Estimated by a model fitted to DFT

formula; theory; work of separation [J/m²]
P42/ncm AuI(001) on Fm-3m Li2S(110); surrogate r2SCAN+rVV10; 0.21
Cd(101̄0) deposited on PaIr₃(110); surrogate r2SCAN+rVV10; 3.35
GeSb₂Te₄(0001) deposited on Si(110); surrogate r2SCAN+rVV10; 0.74
HfB₂(0001) deposited on TiB₂(0001); surrogate r2SCAN+rVV10; 9.5